Estimated by a model fitted to DFT

Formula; Method; Remark; Result
ZrSi2(010)/rhombohedral Al2O3(01-12); surrogate r2SCAN+rVV10; this method failed a lab check: work of separation; work of separation per unit area 1.44 J m-2
film of K(110) on TaC(110) (rock salt type); surrogate r2SCAN+rVV10; this method has passed no lab check, and failed one on pairs that react; interface separation energy 1.33 J m-2
V3Sb(110)/Nb3Al2C(110); surrogate r2SCAN+rVV10; -; work of separation per unit area 5.33 J m-2
Cmcm V2B3(111) on P6/mmm LaCu2(0001); surrogate r2SCAN+rVV10; -; work of separation per unit area 3.12 J m-2